Machine-learning estimates, not calculations

formula & symmetry & system & method & result \\
\hline
wurtzite GaN & - & Sn on Ga's site next to interstitial N & estimated HSE06 & binding energy of the complex formed via Sn_Ga(+1) + N_i(+1) → Sn_Ga–N_i(+2) -0.98 eV \\
wurtzite ZnO & - & indium replacing a zinc atom beside germanium at a zinc site & ML-HSE06 & defect-pair binding energy for Ge_Zn(+1) + In_Zn(+1) → Ge_Zn–In_Zn(+2) -0.48 eV \\
zinc-blende GaAs & - & Sn in place of one Ga atom next to a Cl interstitial & ML-predicted HSE06 & binding energy at E_F = mid-gap 0.36 eV \\
HfO2 & Pca21 & niobium replacing a hafnium atom paired with a Sn_Hf substitution & ML-estimated HSE06 & binding energy (positive if they attract) (Fermi level at mid-gap) 0.15 eV \\
zinc-blende ZnSe & - & complex of a Fe atom at an interstitial site and a Fe interstitial & estimated HSE06 & binding energy for E_F pinned at mid-gap -0.02 eV \\
cubic Sc2O3 & Ia-3 & Ca on the Sc sublattice adjacent to P at a site normally held by Sc & ML-estimated HSE06 & binding energy (positive if they attract) (Ca_Sc(0) + P_Sc(+2) → Ca_Sc–P_Sc(+2)) 0.67 eV \\
α-quartz SiO2 & - & B_Si-Sr_Si pair & surrogate HSE06 & defect-pair binding energy for B_Si(-1) + Sr_Si(-1) → B_Si–Sr_Si(-2) 0.68 eV \\
diamond cubic Si & - & complex of Bi at a substitutional site and a vanadium interstitial defect & estimated HSE06 & pair binding energy for Bi_Si^{+} + vanadium_i^{+} -> (Bi_Si-vanadium_i)^{2+} (energy cost of separating the pair) -0.15 eV \\
bixbyite In2O3 & - & Mo on In's site next to Y on In's site & ML-HSE06 & binding energy (positive if they attract) (between neutral defects) 0.05 eV \\
CuAu-type InGaAs2 & - & 1NN complex of the Y_Ga substitutional defect with the V_In defect, an ordered alloy & surrogate HSE06 & binding energy in the neutral charge state 0.52 eV \\
wurtzite BeO & - & nearest-neighbor pair of tellurium at an oxygen site and molybdenum replacing a beryllium atom & ML-estimated HSE06 & binding energy (positive if they attract) (Mo_Be(+1) + Te_O(0) → Mo_Be–Te_O(+1)) 1.05 eV \\
litharge-type SnO & - & beryllium atom occupying a tin site next to indium in place of one tin atom & ML-estimated HSE06 & defect-pair binding energy for Be_Sn(0) + In_Sn(-1) → Be_Sn–In_Sn(-1) 0.16 eV \\
monoclinic ZrO2 & P21/c & C on O's site next to In on Zr's site & ML-predicted HSE06 & binding energy of the -3 complex -0.18 eV \\
α-Al2O3 & - & tin atom occupying an aluminum site beside lithium on the aluminum site & estimated HSE06 & binding energy (positive if they attract) (Li_Al(-2) + Sn_Al(-1) → Li_Al–Sn_Al(-3)) -0.57 eV \\
α-CaF2 & - & complex of a Be atom at an interstitial site and a Cr_i interstitial & estimated HSE06 & binding energy (attraction positive) for Be_i(0) + Cr_i(0) → Be_i–Cr_i(0) 0.56 eV \\
wurtzite AlN & - & nearest-neighbor pair of Se at a N site and P replacing an Al atom & estimated HSE06 & binding energy (positive if they attract) (P_Al(+2) + Se_N(+1) → P_Al–Se_N(+3)) -1.03 eV \\
4H-SiC & P63mc & O substituting for Si next to S in place of one C atom & ML-estimated HSE06 & energy released by the reaction O_Si(0) + S_C(+2) → O_Si–S_C(+2) 2.05 eV \\
zinc-blende SiGe & - & S on Si's site next to Sn on Si's site, an ordered alloy & estimated HSE06 & binding energy (positive if they attract) (Fermi level at mid-gap) 0.08 eV \\
zinc-blende InP & F-43m & first-neighbour pair formed by the Sc_In substitutional defect and one Ga atom in place of a host P atom & ML-predicted HSE06 & binding energy (positive if they attract) (Ga_P(+2) + Sc_In(0) → Ga_P–Sc_In(+2)) 0.3 eV \\
cuprite Cu2O & - & indium replacing a copper atom next to zirconium on the copper site & surrogate HSE06 & binding energy of the complex formed via In_Cu(0) + Zr_Cu(+1) → In_Cu–Zr_Cu(+1) 0.22 eV \\
beta-Si3N4 & - & Mg at a site normally held by Si immediately neighbouring a single P atom replacing N & estimated HSE06 & Fermi-level-dependent binding energy at mid-gap -0.2 eV \\
hexagonal La2O3 & P-3m1 & extra, interstitial fluorine atom beside arsenic at a lanthanum site & ML-HSE06 & binding energy in the neutral charge state 1.71 eV \\
rutile GeO2 & - & Te_O substitution beside hafnium at a germanium site & estimated HSE06 & fixed-charge binding energy for Hf_Ge(0) + Te_O(+4) → Hf_Ge–Te_O(+4) 0.55 eV \\
zinc-blende ZnS & - & As_Zn-Sn_Zn complex & ML-HSE06 & binding energy (positive if they attract) (As_Zn(+1) + Sn_Zn(0) → As_Zn–Sn_Zn(+1)) 0.75 eV \\